* In8NiAuC4 in Pca21, (010) surface: ML-r2SCAN hydrogen adsorption energy calculated with the r²SCAN functional -0.2 eV